Properties predicted by machine learning (not calculations)

We ran ML-r2SCAN+rVV10 on BaI₂ in Pnma and found that its electron effective mass m* is 0.68 m₀. When Li₅AsO in Pna2₁ is calculated with ML-HSE06 with spin-orbit coupling where it matters, over all directions, the electron effective mass m* is 0.40 m₀.